Crystal	Space group	Case	Theory	Remark	Result
PbTeS2	Pmc2_1, No. 26	-	ML-HSE06	-	electronic permittivity 11
melt-quenched amorphous Zn-Al-Zr-O (cation ratio Zn:Al:Zr = 54:23:23)	-	-	ML-r²SCAN	a learned potential made the glass	static dielectric constant 15
CoSi/β-Ga2O3(-201) Schottky contact	-	-	ML-r²SCAN with HSE06 band edges	this method failed a lab check	electron barrier 0.0 eV
Cu10Al10Hf3Sr	P6_3/mcm, No. 193	-	ML-r²SCAN	-	bulk modulus 120 GPa
SbTe6Rh2S	P1, No. 1	(1-11) surface plane	ML-r²SCAN	-	surface energy 0.4 J/m²
IrRh3Ti4	P3m1, No. 156	-	ML-r²SCAN	-	shear modulus 51 GPa
AlCrMn6	Cmmm, No. 65	-	ML-r²SCAN	-	predicted band gap 0.0 eV
Al alloyed with Sc (T = 450 K)	-	-	ML-r²SCAN	-	free energy of segregation to grain boundaries -0.4 eV
Ga0.8125Al0.1875P/In0.6875Al0.25Ga0.0625As on Al0.1875Ga0.8125P(110)	-	-	ML-HSE06 with spin–orbit coupling	this method failed a lab check	hole barrier from the first layer into the second -1.0 eV
Ge3P4	P-43m, No. 215	-	ML-r²SCAN	-	mean electron effective mass 0.3 electron masses
Hf0.6Dy0.4O1.8–1L-WSe2 interface	-	-	ML-r²SCAN with hybrid band edges	a learned potential made the glass; this method failed a lab check; 4f levels left out	electron barrier 2.2 eV
Fe13H18C13N4O2F18	P2_1, No. 4	-	ML-r²SCAN	-	electronic permittivity by r2SCAN 3.2
C16H16ClNO3S	P21	-	ML-DD-r²SCANH with spin-orbit coupling	-	predicted band gap 6.2 eV
Rh2P on GaSb(001)	-	-	ML-r²SCAN	-	interface energy 0.8 J/m²
Ir alloyed with Na (T = 400 K)	-	-	ML-r²SCAN	-	free energy of segregation to grain boundaries -1.0 eV
melt-quenched amorphous Si17.4Al17.8Ti2.8Sc1.6O42.3N18.1	-	-	ML-HSE06	a learned potential made the glass	predicted gap with tail states 3.5 eV
AlYBaTeS3	P-3, No. 147	-	ML-r²SCAN+rVV10	without LO-TO splitting	highest zone-center phonon frequency 486 cm⁻¹
B2S3 (boron trisulfide)	R32, No. 155	(0001) surface plane	ML-r²SCAN	-	ionization potential 6.4 eV
Ni(111)/WO3(−101) stack	-	-	ML-r²SCAN+rVV10	this method failed a lab check	work of separation 0.8 J/m²
amorphous Hf34Sb23Se43	-	-	ML-r²SCAN	a learned potential made the glass	static dielectric constant 22
CaCdBeSO4F4	Amm2, No. 38	-	ML-r²SCAN	-	formation energy -2.7 eV per atom
SiPo2	P2_1/c, No. 14	As_Si center	ML-DD-RSH-CAM	further charges may be stable	transition level above valence band (0/-1) 0.7 eV
CdMg7Ca24O32	Fmmm, No. 69	-	ML-PBEsol	-	bulk modulus 119 GPa
Pt4Cu3Si	I4/mmm	(213) surface	ML-r²SCAN	-	surface energy 1.8 J/m²
melt-quenched amorphous Ta18.4Si12La5O38.8N25.8	-	-	ML-r²SCAN	a learned potential made the glass	formation energy -2.2 eV/atom
largely disordered CrZr/Al2O3, with 4.5 O/nm² at the interface	-	-	ML-r²SCAN	a learned potential made the glass; this method failed a lab check	effective work function 3.5 eV
melt-quenched amorphous Si-La-Ti-O (cation ratio Si:La:Ti = 46:33:21)	-	-	ML-r²SCAN	a learned potential made the glass	static dielectric constant 14
Ga2Ag2TeSe3	P-1, No. 2	at 300 K	ML-r²SCAN	-	isotopically pure lattice thermal conductivity 0.6 W/(m K)
trigonal Nd2O2Se(01-11)/trigonal La2O2S(0001) heterostructure	-	-	ML-r²SCAN+rVV10 with HSE06 band edges	4f levels left out	valence offset (film less substrate) 1.0 eV
Na4MnZn2Ga4F20	Imma	-	ML-r²SCAN+U	-	shear modulus 33 GPa
Ca2SiO4 (calcium orthosilicate)	I4/mmm, No. 139	Li_i center	an ML model of the study of a defect (r²SCAN, against HSE06's band edges)	further charges may be stable	defect's formation energy in mid-gap, under the growth that favours it 1.9 eV
melt-quenched amorphous Lu-Se-Ga (31 at.% Se and 29 at.% Ga, balance Lu)	-	-	ML-r²SCAN	a learned potential made the glass	static dielectric constant 17